Estimates for ideal, clean interfaces

cubic Bi2Ir2O7(110) grown on hexagonal YSi2(10-10) by ML-predicted r2SCAN+rVV10 => work per unit area to separate the interface into two free surfaces 3.06 J/m²
I4/mcm Zr2Si(001) on P42/mnm V8N(100) by ML-predicted r2SCAN+rVV10 => work per unit area to separate the interface into two free surfaces 4.33 J/m²
monoclinic Pt6Si5(001) grown on cubic LaBi(100) by ML-predicted r2SCAN+rVV10 => work per unit area to separate the interface into two free surfaces 1.84 J/m²
cubic BaNbO3(100) grown on orthorhombic TaB(010) by ML-predicted r2SCAN+rVV10 => work per unit area to separate the interface into two free surfaces 3.05 J/m²
orthorhombic Ru2Si(010) grown on orthorhombic Mo2C(010) by ML-predicted r2SCAN+rVV10 => work per unit area to separate the interface into two free surfaces 4.54 J/m²
hexagonal NbSe2(0001) grown on hexagonal CoSn(0001) by ML-predicted r2SCAN+rVV10 => work per unit area to separate the interface into two free surfaces 1.58 J/m²
cubic LaRh2(100) grown on cubic Pd(100) by ML-predicted r2SCAN+rVV10 => work per unit area to separate the interface into two free surfaces 3.87 J/m²
hexagonal NbAu2(11-20) grown on cubic CdSe(100) by ML-predicted r2SCAN+rVV10 (remark: this method failed a lab check: work of separation) => work per unit area to separate the interface into two free surfaces 2.02 J/m²
Pt(001)/AlPO4(10−12) by ML-predicted r2SCAN+rVV10 (remark: this method failed a lab check: a work of adhesion's change between two substrates) => reversible work per unit area to separate the interface into two free surfaces 0.69 J/m²
orthorhombic ZrSi2(001) grown on orthorhombic As2SO6(001) by ML-predicted r2SCAN+rVV10 (remark: this method failed a lab check: work of separation) => work per unit area to separate the interface into two free surfaces 1.01 J/m²
Hf(0001)/VB(111) by ML-predicted r2SCAN+rVV10 (remark: this method has passed no lab check, and failed one on pairs that react) => reversible work per unit area to separate the interface into two free surfaces 4.64 J/m²
orthorhombic ZrSi(001) grown on cubic CeO2(111) by ML-predicted r2SCAN+rVV10 (remark: this method failed a lab check: work of separation) => work per unit area to separate the interface into two free surfaces 2.07 J/m²
hexagonal Ru(10-10) grown on rhombohedral Sr2NBr(0001) by ML-predicted r2SCAN+rVV10 (remark: this method failed a lab check: work of separation) => work per unit area to separate the interface into two free surfaces 0.61 J/m²
Re(0001)/SnO2(100) by ML-predicted r2SCAN+rVV10 (remark: this method failed a lab check: a work of adhesion's change between two substrates) => reversible work per unit area to separate the interface into two free surfaces 2.92 J/m²
cubic Cu15Si4(110) grown on tetragonal MnF2(100) by ML-predicted r2SCAN+rVV10 (remark: this method failed a lab check: work of separation) => work per unit area to separate the interface into two free surfaces 0.68 J/m²
Pnma NdScO3(100) on P4/nmm SnO(001) by ML-predicted r2SCAN+rVV10 => work per unit area to separate the interface into two free surfaces 0.48 J/m²
hexagonal SrPd5(11-21) grown on cubic Cu(110) by ML-predicted r2SCAN+rVV10 => work per unit area to separate the interface into two free surfaces 3.11 J/m²
orthorhombic Ir2Si(010) grown on cubic BeSe(100) by ML-predicted r2SCAN+rVV10 (remark: this method failed a lab check: work of separation) => work per unit area to separate the interface into two free surfaces 1.54 J/m²
monoclinic BaBiO3(010) grown on cubic LuNiSb(110) by ML-predicted r2SCAN+rVV10 => work per unit area to separate the interface into two free surfaces 2.83 J/m²
Fd-3m HfW2(100) on Fm-3m VH2(111) by ML-predicted r2SCAN+rVV10 => work per unit area to separate the interface into two free surfaces 3.61 J/m²
rhombohedral Ni3S2(10-11) grown on rhombohedral KLaTe2(0001) by ML-predicted r2SCAN+rVV10 (remark: this method failed a lab check: work of separation) => work per unit area to separate the interface into two free surfaces 0.29 J/m²
I4/mmm La2BiO2(101) on R-3m RbTbSe2(0001) by ML-predicted r2SCAN+rVV10 (remark: this method failed a lab check: work of separation) => work per unit area to separate the interface into two free surfaces 0.54 J/m²
tetragonal Ni3P(100) grown on monoclinic TiO(20-1) by ML-predicted r2SCAN+rVV10 => work per unit area to separate the interface into two free surfaces 2.95 J/m²
P-6m2 TaN(10-10) on Immm Li2PdO2(011) by ML-predicted r2SCAN+rVV10 (remark: this method failed a lab check: work of separation) => work per unit area to separate the interface into two free surfaces 0.78 J/m²
orthorhombic SrSn(010) grown on rhombohedral CrCl3(0001) by ML-predicted r2SCAN+rVV10 (remark: this method failed a lab check: work of separation) => work per unit area to separate the interface into two free surfaces 0.42 J/m²
cubic LaMg3(110) grown on cubic Li(110) by ML-predicted r2SCAN+rVV10 => work per unit area to separate the interface into two free surfaces 1.28 J/m²
tetragonal TaNi2(001) grown on rhombohedral BaSnF6(10-10) by ML-predicted r2SCAN+rVV10 (remark: this method failed a lab check: work of separation) => work per unit area to separate the interface into two free surfaces 0.66 J/m²
Cm AlGa3N4(010) [wurtzite (11-20)] on Pnma Sr2Sn(100) by ML-predicted r2SCAN+rVV10 => work per unit area to separate the interface into two free surfaces 1.22 J/m²
orthorhombic ScSi(001) grown on tetragonal Sr4P2O(001) by ML-predicted r2SCAN+rVV10 (remark: this method failed a lab check: work of separation) => work per unit area to separate the interface into two free surfaces 1.16 J/m²
cubic LaRh2(111) grown on hexagonal ThNi2(0001) by ML-predicted r2SCAN+rVV10 => work per unit area to separate the interface into two free surfaces 3.2 J/m²
tetragonal TiGa3(101) grown on cubic Pb(111) by ML-predicted r2SCAN+rVV10 => work per unit area to separate the interface into two free surfaces 1.55 J/m²
monoclinic NbAs2(001) grown on TiSi2(111) [Fddd] by ML-predicted r2SCAN+rVV10 => work per unit area to separate the interface into two free surfaces 2.8 J/m²